Approximate values from a learned model (not first-principles results).

We ran ML-r2SCAN on cubic AgAlMgMn [F-43m, no. 216] and found that its cohesive energy (E_coh) is 2.9 eV per atom.
When tetragonal Ga8Mg2Pd [P4/mmm, no. 123] is calculated with ML-r2SCAN, the shear sound velocity is 1.5 km/s.